| Crystal | Symmetry | Case | Theory | Defect formation energy E_form of a closely spaced antisite pair [eV] |
|---|---|---|---|---|
| CRh2V4 | Fd-3m | one rhodium and one vanadium atom with their lattice sites swapped, charge: 0 | ML-r2SCAN | 1.2 |
| La3O6Y | Ia-3 | one lanthanum and one yttrium atom with their lattice sites swapped, charge: 0 | ML-r2SCAN | -0.2 |
| B2P4Si | I-4 | one phosphorus and one boron atom with their lattice sites swapped, charge: 0 | ML-r2SCAN+rVV10 | 2.1 |
| CRh2Sc2Y | I4/mmm | one scandium and one rhodium atom with their lattice sites swapped, charge: 0 | ML-r2SCAN | 2.8 |
| MgSn | P6_3/mmc | one magnesium and one tin atom with their lattice sites swapped, charge: 0 | ML-r2SCAN | 1.1 |
| CrTiW2 | F-43m | one chromium and one tungsten atom with their lattice sites swapped, charge: 0 | ML-r2SCAN | -0.3 |
| Au2BiP2 | C2/m | Bi and Au on each other's sites, charge: 0 | ML-r2SCAN | 1.1 |
| P2SnZn | I-42d | one tin and one zinc atom with their lattice sites swapped, charge: 0 | ML-r2SCAN | 0.9 |
| SbAsTeSe2 | R3m | As and Sb on each other's sites, charge: 0 | ML-r2SCAN+rVV10 | 0.0 |
| CuPd2 | P4/nmm | one copper and one palladium atom with their lattice sites swapped, charge: 0 | ML-r2SCAN | 0.1 |
| AsP | P2_13 | one phosphorus and one arsenic atom with their lattice sites swapped, charge: 0 | ML-r2SCAN | 0.2 |
| AlN2Ti | P4/mmm | one aluminum and one titanium atom with their lattice sites swapped, charge: 0 | ML-r2SCAN | -1.1 |
| Nd3O7Ta | P-1 | one neodymium and one tantalum atom with their lattice sites swapped, charge: 0 | ML-r2SCAN | 2.0 |
| Ba3Sr3Mg2 | Immm | Mg and Sr on each other's sites, charge: 0 | ML-r2SCAN | 0.4 |
| Ga2S7V4 | C2/m | one sulfur and one vanadium atom with their lattice sites swapped, charge: 0 | ML-r2SCAN+rVV10 | 4.8 |
| C3H3F3N4 | P2_1/c | one hydrogen and one nitrogen atom with their lattice sites swapped, charge: 0 | ML-r2SCAN | 0.9 |
| Ag7Bi2Li7Se4 | P-1 | one lithium and one selenium atom with their lattice sites swapped, charge: 0 | ML-r2SCAN+rVV10 | 2.4 |
| AuGe4 | Ccce | one gold and one germanium atom with their lattice sites swapped, charge: 0 | ML-r2SCAN | 0.5 |
| CGe | P3m1 | one carbon and one germanium atom with their lattice sites swapped, charge: 0 | ML-r2SCAN | 4.9 |
| BaNiSr | C2/m | one nickel and one strontium atom with their lattice sites swapped, charge: 0 | ML-r2SCAN | 2.7 |
| PtZr3 | Cmcm | one platinum and one zirconium atom with their lattice sites swapped, charge: 0 | ML-r2SCAN | 2.0 |
| In7Ni2Pt10 | P3m1 | one indium and one platinum atom with their lattice sites swapped, charge: 0 | ML-r2SCAN | 1.0 |
| Fe3Sn2 | R-3m | one iron and one tin atom with their lattice sites swapped, charge: 0 | ML-r2SCAN | 2.0 |
| B4Mn | Pnnm | one boron and one manganese atom with their lattice sites swapped, charge: 0 | ML-r2SCAN | 5.1 |
| AlCl2K4O4Rb | P-1 | one rubidium and one aluminum atom with their lattice sites swapped, charge: 0 | ML-r2SCAN | 3.1 |
| Bi3InO6 | Cmc2_1 | one indium and one bismuth atom with their lattice sites swapped, charge: 0 | ML-r2SCAN | 1.0 |
| AsErPd | F-43m | one palladium and one erbium atom with their lattice sites swapped, charge: 0 | ML-r2SCAN+rVV10 | 4.6 |
| Mg4NiRh | P6222 | Ni and Rh on each other's sites, charge: 0 | ML-r2SCAN | 0.1 |
| N21Sr7Ta6 | R-3 | one tantalum and one strontium atom with their lattice sites swapped, charge: 0 | ML-r2SCAN | 4.1 |
| BaCuO7V2 | P2_1/c | one copper and one barium atom with their lattice sites swapped, charge: 0 | ML-r2SCAN | 2.6 |
| Be2AsP3 | Imm2 | As and Be on each other's sites, charge: 0 | ML-r2SCAN | 2.6 |
| La4Y3 | Cmcm | one lanthanum and one yttrium atom with their lattice sites swapped, charge: 0 | ML-r2SCAN | 0.0 |